These calculated values have been blurred a little, so none is exact

When N on a lattice site paired with Sn on a lattice site in silicon (Si) is calculated with approximate hybrid DFT (HSE06), the binding energy (positive if they attract) (N_Si(0) + Sn_Si(0) → N_Si–Sn_Si(0)) is 0.61 eV.
When B at the Si position paired with a Ge monovacancy in zinc-blende Si0.5Ge0.5 (an ordered alloy) is calculated with approximate hybrid DFT (HSE06) (remark: B_Si–v_Ge(-1) can rearrange into a lower defect; B_Si–v_Ge(-2) can rearrange into a lower defect), the transition level above valence band (-1/-2) is 0.79 eV.
We ran approximate hybrid DFT (HSE06) on Zr at the Al position paired with Zr at the Al position in aluminum nitride (AlN) and found that its binding energy (positive if they attract) (Zr_Al(0) + Zr_Al(+1) → Zr_Al–Zr_Al(+1)) is 0.96 eV.
We ran approximate hybrid DFT (HSE06) on Ge at the Ga position paired with an O monovacancy in β-gallium oxide (remark: Ge_Ga–v_O(+3) has rearranged away from the named sites) and found that its binding energy (positive if they attract) (Fermi level at the host's own trapped hole's level) is -0.62 eV.
We ran approximate hybrid DFT (HSE06) on interstitial N in wurtzite GaN (P63mc) and found that its transition level above valence band (+3/+2) is -0.36 eV.
We ran approximate hybrid DFT (HSE06) on Al at the Si position paired with Mg at the Si position in α-quartz silica (remark: the host may rearrange around Al_Si–Mg_Si(+2); the host may rearrange around Mg_Si(+1); a lower state of Mg_Si(+1) may be missing) and found that its binding energy (positive if they attract) (Al_Si(+1) + Mg_Si(+1) → Al_Si–Mg_Si(+2)) is 2.23 eV.
When Si at the Al position paired with an O monovacancy in theta-alumina (No. 12) is calculated with approximate hybrid DFT (HSE06), the binding energy (positive if they attract) (Si_Al(+1) + v_O(0) → Si_Al–v_O(+1)) is 0.32 eV.
We ran approximate hybrid DFT (HSE06) on Si vacancy in HfSiO4 (I41/amd) (remark: v_Si(0) can rearrange into a lower defect; v_Si can rearrange into a lower defect) and found that its transition level above valence band (0/-1) is 1.68 eV.
We ran approximate hybrid DFT (HSE06) on interstitial Mn diffusion in lanthanum oxide (La2O3) (No. 164) (hexagonal, charge state +2, unpaired electrons: 5) (remark: The lowest form's or the saddle's largest moves, in the smaller cell and then in HSE06, add up to over 0.8 Å, so HSE06's value is less sure) and found that its migration barrier (within the (0 0 1) plane) is 0.98 eV.
When As at the Si position paired with a native C interstitial in 4H-silicon carbide is calculated with approximate hybrid DFT (HSE06), the binding energy (positive if they attract) (Fermi level at the conduction band's bottom) is 0.96 eV.
When Li at the Zn position paired with W at the In position in IGZO (InGaZnO4) (No. 10) (an ordered alloy) is calculated with approximate hybrid DFT (HSE06) (remark: W_In(+3) may not be converged), the binding energy (positive if they attract) (Li_Zn(-1) + W_In(+3) → Li_Zn–W_In(+2)) is 1.35 eV.
We ran approximate hybrid DFT (HSE06) on N at the O position paired with Ta at the Zr position in monoclinic zirconia (No. 14) and found that its binding energy (positive if they attract) (between neutral defects) is 3.77 eV.
We ran approximate hybrid DFT (HSE06) on Sr on Hf's site next to Sr on Hf's site in HfO2 (Pca21) and found that its transition level above valence band (-1/-2) is 1.41 eV.
We ran approximate hybrid DFT (HSE06) on Al at the Zr position paired with a H interstitial defect in ordered Hf0.5Zr0.5O2 (No. 7) (an ordered alloy) and found that its transition level below conduction band (+1/0) is 4.9 eV.
We ran approximate hybrid DFT (HSE06) on Se at the As position paired with Si at the As position in gallium arsenide (GaAs) and found that its binding energy (positive if they attract) (between neutral defects) is 2.1 eV.
We ran approximate hybrid DFT (HSE06) on F at the S position paired with Nb at the Mo position in 2H-molybdenum disulfide and found that its transition level above valence band (0/-1) is 1.34 eV.
We ran approximate hybrid DFT (HSE06) on Al at the Mg position paired with a H interstitial defect in magnesium oxide (MgO) and found that its binding energy (positive if they attract) (Fermi level at the valence band's top) is -0.31 eV.
When O at the N position paired with S at the N position in c-boron nitride is calculated with approximate hybrid DFT (HSE06), the binding energy (positive if they attract) (between neutral defects) is 1.71 eV.
We ran approximate DFT (r2SCAN) on interstitial Zn diffusion in zirconium silicate (ZrSiO4) (No. 141) (zircon-type, charge state +2) and found that its migration barrier (along [0 0 1]) is 0.22 eV.
We ran approximate hybrid DFT (HSE06) on Si at the In position paired with a native O interstitial in bixbyite indium oxide and found that its binding energy (positive if they attract) (Si_In(+1) + O_i(0) → Si_In–O_i(+1)) is 0.73 eV.
When B on Si's site next to a vacancy of N in Si2N2O (Cmc21) is calculated with approximate hybrid DFT (HSE06) (remark: B_Si–v_N(+2) can rearrange into a lower defect; B_Si–v_N can rearrange into a lower defect), the transition level above valence band (+2/0) is 0.88 eV.
We ran approximate hybrid DFT (HSE06) on the vacancy paired with a H interstitial defect in carbon (C) (No. 227) and found that its transition level above valence band (0/-1) is 2.07 eV.
When La migration by the interstitial mechanism in InGaAs2 (P-4m2) (ordered zinc-blende, charge +3) is calculated with approximate DFT (r2SCAN), the migration barrier (within the (0 0 1) plane) is 0.72 eV.
We ran approximate DFT (r2SCAN) on interstitial B diffusion in ruthenium (Ru) and found that its migration barrier (along [0 0 1]) is 1.96 eV.